These calculated values have been blurred a little, so none is exact.

The predicted complex binding energy (positive if bound) for E_F at the VBM for Al on Si's site next to C on Si's site in 3C-SiC (F-43m) (remark: Al_Si(0) may not be converged), using approximate HSE06, is -0.01 eV.
For a system consisting of Ga on Zn's site next to Si on Zn's site in wurtzite ZnO (P63mc), the approximate HSE06 complex binding energy (positive if bound) for E_F at the CBM is -1.2 eV.
Entry for the yttrium–aluminum complex (Y_Hf–Al_Hf) in monoclinic HfO2 (P21/c): approximate r²SCAN complex binding energy (positive if bound) for Al_Hf′ + Y_Hf′ -> (Al_Hf–Y_Hf)′′ = about 0.1 eV.
What does approximate HSE06 give for the complex binding energy (positive if bound) for In_Ga^× + S_N^• -> (In_Ga–S_N)^• of the sulfur–indium complex (S_N–In_Ga) in α-GaN? about 0.0 eV.
For a system consisting of the scandium–fluorine complex (Sc_Mg–F_O) in MgO (Fm-3m), the approximate HSE06 complex binding energy (positive if bound) for F_O^• + Sc_Mg^× -> (F_O–Sc_Mg)^• is about 0.05 eV.
